# Approximate values from a learned model for known or invented materials (not first-principles results)

[ML-r2SCAN] Ir4La2Ge3B (#115): ħω of the lowest plasmon = 16.1 eV
[ML-r2SCAN] La2AgAu3Al4 (P-4m2): ħω of the lowest plasmon = 12.4 eV
[ML-r2SCAN] Ti4GaO2S (#187): ħω of the lowest plasmon = 16.4 eV
[ML-r2SCAN] Pt2Ag4Co9Y3 (#186): ħω of the lowest plasmon = 11.2 eV